These calculated values have been blurred a little, so none is exact

{"compound": "ZrSiO4", "space_group": "I41/amd", "system": "P on Si's site next to P on Si's site", "method": "approximate HSE06", "Ec − ε(+2/0) [eV]": 0.97}
{"compound": "periclase (MgO)", "system": "O-site N next to Mg-site Na (N_O–Na_Mg)", "method": "approximate HSE06", "remark": "N_O–Na_Mg(+4) may not be converged", "Ec − ε(+4/+3) [eV]": 6.56}
{"compound": "diamond cubic Si", "space_group": "Fd3̄m", "system": "substitutional Al dopant next to Fe at an interstitial site (Al_Si–Feᵢ)", "method": "approximate HSE06", "remark": "at or just beyond a band edge in HSE06", "Ec − ε(0/−1) [eV]": -0.34}
{"compound": "C-type Y₂O₃", "system": "Y-site Ge next to interstitial O (Ge_Y–Oᵢ)", "method": "approximate HSE06", "remark": "Ge_Y–O_i(-1) is lower with its parts further apart", "Ec − ε(−1/−3) [eV]": 1.65}